Estimates from a network trained on simulations for possibly hypothetical materials (not first-principles results)

Formula	Symmetry	Functional	Remark	Result
Cd2Pt3O8	C2/m	ML-r²SCAN	-	electronic dielectric constant 6.36
amorphous Nb46Si29Ti25 oxide	-	ML-r²SCAN	a learned potential made the glass	εs 15.1